Estimated by a model fitted to DFT

Crystal; Space group; System; Theory; Remark; Result
3C-CSi; No. 216; S–O complex (SC–OC); surrogate HSE06; -; Eb (energy cost of separating the pair) for (O_C-S_C)^1+ from O_C^0 + S_C^2+ + e⁻ 1 eV
HfO2; No. 29; F–Br complex (FO–BrO); ML-estimated HSE06; shallow levels aren't counted; (2+/4+) thermodynamic transition level above the valence band edge 0.54 eV